Estimates for ideal, clean interfaces

| compound | theory | remark | work of separation [J/m²] |
|---|---|---|---|
| Pm-3m TiRe (110) deposited on P4/mmm FePt (101) | surrogate r2SCAN+rVV10 | - | 4.78 |
| R-3m Sr2NBr(10-14) on Pm-3m TlBr(110) | surrogate r2SCAN+rVV10 | - | 0.66 |
| Al3Sc (111)/ScB2 (10−11) interface | surrogate r2SCAN+rVV10 | this method has passed no lab check, and failed one on pairs that react | 2.51 |
| Fm-3m Ni (111) deposited on Cmcm YSi (001) | surrogate r2SCAN+rVV10 | - | 3.12 |